Values estimated by a neural network for known or invented materials:

With ML-r²SCAN+rVV10 with HSE06 band edges, we obtain for a film of trigonal MgCl2(0001) on trigonal Mg3Nb6O11(01-12) a valence-band edge of the film above that of the substrate of -5.54 eV. With ML-r²SCAN+rVV10 with HSE06 band edges, we obtain for P42/mnm FeGa3(111) on Pnma Ca2Ge(001) a valence-band edge of the film above that of the substrate of -0.48 eV.